crystal	space group	theory	result
Ti5Ni4In	P4/m	ML-r2SCAN	atomic volume 14.4 Å³ per atom
Ni<sub>5</sub>Se<sub>4</sub>	P2<sub>1</sub>/c, no. 14	ML-r2SCAN	F<sub>vib</sub>(600 K) -144 meV per atom